Surrogate-model predictions

ML-r2SCAN+rVV10 predicts that a delafossite PtCoO2 (0001)/δ-Ni2Si (100) stack has an ideal work of separation of 5.33 J/m2. ML-r2SCAN+rVV10 gives a tetragonal TiSb2 (110)/rhombohedral MoS2 (0001) stack (remark: this method failed a lab check: work of separation) an ideal work of separation of 0.44 J/m2. ML-r2SCAN+rVV10 gives a tetragonal Hf2Si (001)/monoclinic Al2O3 (100) stack (remark: this method failed a lab check: work of separation) an ideal work of separation of 1.63 J/m2. ML-r2SCAN+rVV10 gives a tetragonal TaO2 (100)/cubic GeTe (100) stack (remark: this method failed a lab check: work of separation) an ideal work of separation of 0.3 J/m2.